Compound & Space group & Case & Theory & Remark & Result \\
\hline
TmGeN & P4/nmm, no. 129 & (001) face & ML-r2SCAN+rVV10 & - & surface energy per unit area 1.3 J/m2 \\
amorphous As88Mg12 oxide & - & - & ML-r2SCAN meta-GGA & a learned potential made the glass & estimated band gap E$_g$ including band-tail states 3.2 eV \\